# Estimates from a network trained on simulations for real and hypothetical materials (not first-principles results)

When bilayer CrSe$_{2}$ is calculated with ML-r²SCAN+rVV10 (remark: this method failed a lab check), the work of separation is 0.44 J/m².
We ran ML-r2SCAN on NaZr$_{2}$Pd$_{3}$ in #74 and found that its predicted band gap is 0.0 eV.
We ran ML-r²SCAN+rVV10 on PdSi(111) (MnP structure) with a Pd(111) overlayer (remark: this method failed a lab check) and found that its work of separation is 3.8 J/m².
We ran ML-r²SCAN+rVV10 with HSE06 band edges on a tetragonal Ti$_{5}$Se$_{4}$(100) contact on monoclinic Y$_{2}$SiO$_{5}$(10$\bar{1}$) (remark: this method failed a lab check) and found that its electron barrier is 1.8 eV.